Estimates, from a fitted model

Columns: ML-estimated C_33 [GPa]; ML-estimated thermal conductivity [W/m·K]; ML-estimated shear modulus [GPa]; ML-estimated point of fusion [K]
Mg0.96Mn0.04O2H2, 49.3 12.9 36.7 995
Ti0.04Ge0.96S2, 30.7 3.44 13.9 1079
NiCrO2, 472 43.8 74 1989
NaGaSe2, 56 1.62 14.1 1042
GdFeTe, 88 3.06 31.2 1608
BaPr2CuS5 [P4/mbm], 115 1.00 33.6 1671
Al2Re, 382 30.6 119 2072
V2Ni2Se2O9, 157 2.37 43.3 1278